Formula & Space group & Functional & Electron effective mass in the ab plane [m₀] \\
\hline
ScNi2SbO6 & R3, #146 & ML-r²SCAN+U & 0.49 \\